Surrogate-model predictions

Q: What does ML-predicted r2SCAN+rVV10 give for cubic HfRu (110) with a hexagonal HfB$_{2}$ (10$\bar{1}$1) overlayer?
A: The work of separation is 4.83 J/m².

Q: What does ML-predicted r2SCAN+rVV10 give for Pnma NiSi(001) on Pm-3m CoAl(111)?
A: The work of separation is 4.72 J/m².

Q: What does ML-predicted r2SCAN+rVV10 give for cubic HfB$_{12}$ (111) with a cubic Ir (111) overlayer?
A: The work of separation is 5.86 J/m².

Task: estimate the ML-predicted r2SCAN+rVV10 result for cubic YPd$_{3}$ (111) with a TaN (10$\bar{1}$0) [P$\bar{6}$m2] overlayer.
Answer: work of separation 2.19 J/m²

Q: What does ML-predicted r2SCAN+rVV10 give for Fm-3m HfC(100) on Pm-3m MgAg(111)?
A: The work of separation is 1.87 J/m².

Q: What does ML-predicted r2SCAN+rVV10 give for Fm-3m NiO(100) on Pnma CaZrO3(010)?
A: The work of separation is 1.88 J/m².

Q: What does ML-predicted r2SCAN+rVV10 give for P41212 Ti5Si4(100) on Fm-3m Li2S(111) (remark: this method failed a lab check: work of separation)?
A: The work of separation is 1.08 J/m².

Task: estimate the ML-predicted r2SCAN+rVV10 result for Cu(111) on Sb2O3(100) (valentinite structure) (remark: this method failed a lab check: a work of adhesion's change between two substrates).
Answer: work of separation 0.49 J/m²

Task: estimate the ML-predicted r2SCAN+rVV10 result for pyrochlore Lu$_{2}$Sn$_{2}$O$_{7}$ (110) with a half-Heusler NbFeSb (110) overlayer.
Answer: work of separation 1.5 J/m²

Task: estimate the ML-predicted r2SCAN+rVV10 result for cubic NaCl (100) with a rhombohedral PdCoO$_{2}$ (0001) overlayer (remark: this method failed a lab check: work of separation).
Answer: work of separation 0.99 J/m²

Q: What does ML-predicted r2SCAN+rVV10 give for C2/m NbAs2(20-1) on P-3m1 Nd2O2Se(0001) (remark: this method failed a lab check: work of separation)?
A: The work of separation is 0.92 J/m².

Task: estimate the ML-predicted r2SCAN+rVV10 result for hcp Os (0001) with a hexagonal SrAg$_{5}$ (11$\bar{2}$1) overlayer.
Answer: work of separation 2.9 J/m²

Q: What does ML-predicted r2SCAN+rVV10 give for tetragonal Sn (101) with a tetragonal Mo$_{3}$B$_{2}$ (100) overlayer?
A: The work of separation is 3.21 J/m².

Q: What does ML-predicted r2SCAN+rVV10 give for trigonal Hf$_{2}$N$_{2}$S (0001) with a rhombohedral MoB$_{2}$ (10$\bar{1}$4) overlayer (remark: this method failed a lab check: work of separation)?
A: The work of separation is 2 J/m².

Q: What does ML-predicted r2SCAN+rVV10 give for fcc Ag (110) with an α-Pt$_{2}$Si (112) overlayer?
A: The work of separation is 2.52 J/m².

Q: What does ML-predicted r2SCAN+rVV10 give for hexagonal Ru (10$\bar{1}$0) with an orthorhombic BaAg$_{2}$ (112) overlayer?
A: The work of separation is 2.72 J/m².

Task: estimate the ML-predicted r2SCAN+rVV10 result for cubic Cs$_{2}$GeF$_{6}$ (111) with an orthorhombic Mo$_{2}$C (010) overlayer (remark: this method failed a lab check: work of separation).
Answer: work of separation 0.54 J/m²

Task: estimate the ML-predicted r2SCAN+rVV10 result for Pm-3m HoRh(110) on Pm-3n Mo3Ga(110).
Answer: work of separation 3.92 J/m²

Task: estimate the ML-predicted r2SCAN+rVV10 result for monoclinic Bi$_{2}$O$_{3}$ (010) with a hexagonal MoSe$_{2}$ (0001) overlayer.
Answer: work of separation 0.25 J/m²

Q: What does ML-predicted r2SCAN+rVV10 give for W (110) bonded to AlF$_{3}$ (10$\bar{1}$0) (remark: this method failed a lab check: a work of adhesion's change between two substrates)?
A: The work of separation is 0.91 J/m².

Task: estimate the ML-predicted r2SCAN+rVV10 result for tetragonal MnO$_{2}$ (100) with a cubic SrTiO$_{3}$ (100) overlayer.
Answer: work of separation 1.22 J/m²

Task: estimate the ML-predicted r2SCAN+rVV10 result for fcc Au (100) with a hexagonal VP (10$\bar{1}$0) overlayer.
Answer: work of separation 2.2 J/m²

Q: What does ML-predicted r2SCAN+rVV10 give for orthorhombic Y$_{3}$Ge$_{4}$ (001) with a fcc Pb (111) overlayer?
A: The work of separation is 1.26 J/m².

Q: What does ML-predicted r2SCAN+rVV10 give for P42/mnm RuIn3(101) on P21/c HfO2(10-1)?
A: The work of separation is 1.12 J/m².